compound; symmetry; theory; remark; result
tetragonal intermetallic Ca5Mg4Hf; P4/mmm; ML-r²SCAN; -; estimated E_gap with SO coupling 0.00 eV
Al8Cu3Si4Rh5Au10; P4mm; ML-r²SCAN; probably metallic, and in good metals electrons carry most of the heat; lower limit of lattice thermal conductivity 0.788 W m⁻¹ K⁻¹
monoclinic CaSeS3; P21/m; ML-r²SCAN+rVV10; -; splitting between the lowest and second-lowest conduction bands 0.43 eV
tetragonal MgBeGe2As4; I-4; ML-r²SCAN; -; maximum effective transverse piezoelectric coefficient e31,f 0.091 C m⁻²